Estimated by a model fitted to DFT

| Compound | Functional | Remark | Work of separation [J/m²] |
|---|---|---|---|
| P-3m1 Sb2Te(0001) on R-3m RbTbSe2(0001) | ML-estimated r²SCAN+rVV10 | this method failed a lab check: work of separation | 0.29 |
| TiO₂(100) (rutile structure) with an Y(0001) overlayer | ML-estimated r²SCAN+rVV10 | this method failed a lab check: a work of adhesion's change between two substrates | 2.62 |
| Nb(110)/Co₂FeAl(100) interface | ML-estimated r²SCAN+rVV10 | - | 5.24 |
| Sr₂Sn(001)/AgAlSe₂(110) interface | ML-estimated r²SCAN+rVV10 | - | 1.02 |
| WC-terminated W₂C(110) (ζ-Fe2N type) with a Ce(111) overlayer | ML-estimated r²SCAN+rVV10 | this method has passed no lab check, and failed one on pairs that react | 4.27 |
| ThN(100)/SrWO₄(112) interface | ML-estimated r²SCAN+rVV10 | this method failed a lab check: work of separation | 1.56 |
| P-62m CaP(10-10) on Pnma SrTa2O6(100) | ML-estimated r²SCAN+rVV10 | - | 1.4 |
| Tm(101̄1)/NiSi(111) interface | ML-estimated r²SCAN+rVV10 | - | 3.75 |
| Ba₅Ta₄O₁₅(0001)/BaCu₂O₂(100) interface | ML-estimated r²SCAN+rVV10 | - | 1 |
| FeP₂(010)/LaLuO₃(100) interface | ML-estimated r²SCAN+rVV10 | - | 1.14 |
| AgInTe₂(110)/tetragonal BaTiO₃(210) interface | ML-estimated r²SCAN+rVV10 | - | 0.78 |
| I4/mcm W5Si3(101) on P6/mmm ScB2(0001) | ML-estimated r²SCAN+rVV10 | - | 5.08 |